## Tl2MgMnCl6 (P41212)
ML-r²SCAN+U results
spacing between the uppermost valence band and the next one of like spin: 0.006 eV

## WMo₂VSr₄O₁₂ (P1̄)
ML-r²SCAN+U results
spacing between the uppermost valence band and the next one of like spin: 0.047 eV

## UEu₂K₄Si₄O₁₆ (P1̄)
ML-r2SCAN meta-GGA results
spacing between the uppermost valence band and the next one of like spin: 0.004 eV

## NpRb₂S₂Br₄ (C2/m)
ML-r²SCAN+rVV10 results
spacing between the uppermost valence band and the next one of like spin: 0.146 eV